Within ML-r²SCAN, Na₃Ti₁₇Cr₃TeS₂₃ in C2, No. 5 is found to have a net magnetization of 0.042 T.
Within ML-r²SCAN, Ti4GeC3 in C222 is found to have an interband ε_2 at 0.5 eV of 39.1.
ordered Ti₂NiSb₀.₅P₀.₅ in Pm, No. 6 was studied in ML-r²SCAN, where its square root of the mean-square Fermi velocity equals 2.06 ×10⁵ m/s.
Within ML-r²SCAN+rVV10, Sb₂(SeO₆)(SO₄)₂ in C2, No. 5 is found to have an energy offset between the first and second valence bands of 0.031 eV.